# Properties predicted by machine learning

[ML-r2SCAN] Ca10(PO4)6S (space group P-3): CBM effective mass = 0.78 m0
[ML-r²SCAN+rVV10] platinum (100)–monolayer lead iodide interface: work of separation without relaxation = 1.54 J/m^2
[ML-r²SCAN+rVV10 on a learned potential's paths] Cd8S7Se (space group F-43m), Cd migration by the interstitial mechanism, charge: 2, path: the easiest: activation energy for migration = 0.61 eV
[ML-HSE06] orthorhombic K3TaTe4 (space group Cmc21): predicted band gap Eg = 1.94 eV